Machine-learning estimates for possibly hypothetical materials.

triclinic Ag₂C₂O₅ in P1 by ML-DFT (r2SCAN) -> heat of formation -0.95 eV atom⁻¹
Sc2IrPd3 in P4mm by ML-DFT (r2SCAN) -> heat of formation -0.81 eV atom⁻¹